## amorphous titanium germanium tantalum oxide (Ge/(Ti+Ge+Ta) = 0.35, Ta/(Ti+Ge+Ta) = 0.19)
ML-r2SCAN+rVV10 results
remark: a learned potential made the glass
Young's modulus: 83 GPa

## Ag2GeSeS2(1 2 1) [Imm2]
ML-r²SCAN results
surface energy: 0.33 J/m2

## platinum (100) (Fm-3m)/bismuth germanate (100) (I-43d) Schottky contact
ML-r2SCAN+rVV10 with HSE06 band edges results
remark: this method failed a lab check
electron barrier: 2.46 eV

## Fm-3m ScAs(100) on Pbcn CaB2O4(101)
ML-r2SCAN+rVV10 results
remark: this method failed a lab check
work of separation: 0.66 J/m²

## boron nitride (100) (F-43m)/CZTS (100) (I-4) junction
ML-r2SCAN+rVV10 with HSE06 band edges results
valence offset (film less substrate): -1.74 eV

## amorphous aluminum zirconium hafnium oxide (Zr/(Al+Zr+Hf) = 0.22, Hf/(Al+Zr+Hf) = 0.12)
ML-r2SCAN with HSE06's shift results
remark: a learned potential made the glass; this method failed a lab check
estimated Tauc gap: 5.55 eV

## Al0.75Ga0.25As0.3125Sb0.6875/GaSb on InP(001)
ML-HSE06 + spin-orbit coupling results
remark: this method failed a lab check
electron barrier from the first layer into the second: -0.05 eV

## LaTl on amorphous Al2O3
ML-r²SCAN results
remark: a learned potential made the glass
unrelaxed work of separation: 2.28 J/m²

## AlxGa1−xAs (x = 0.625)/In0.5625Al0.4375As0.5625Sb0.4375, (001) orientation, at the in-plane lattice constant of InAs0.625P0.375
ML-HSE06 + spin-orbit coupling results
remark: this method failed a lab check
electron barrier from the first layer into the second: -0.01 eV

## AgCo2Te4 [Fd-3m]
ML-optB86b-vdW results
formation energy: -0.14 eV/atom

## Li2Mg3Al2Hg2As2S14 [I-4], Cu atom occupying a Hg lattice site (CuHg), under the most favorable growth conditions for the defect
ML-r2SCAN with HSE06 band edges results
remark: further charges may be stable
formation energy with Fermi level in mid gap: 0.45 eV

## gallium nitride (10-10)–rhodium germanide interface
ML-r2SCAN with HSE06 band edges results
remark: this method failed a lab check
electron barrier: 1.09 eV

## Sr2La2Re2SnGeO12 [R-3m]
ML-r2SCAN+U results
plasma frequency: 1.08 eV

## Ba8Mg3Zn3 [Pm-3m]
ML-r²SCAN results
resistivity at 300 K: 119 μΩ cm

## Ga2AsSb (110)–Ca5Ge3 interface
ML-r2SCAN with HSE06 band edges results
remark: this method failed a lab check
electron barrier: 0.13 eV

## Li in Cu at 900 K
ML-r²SCAN results
free energy of segregation to grain boundaries: -0.23 eV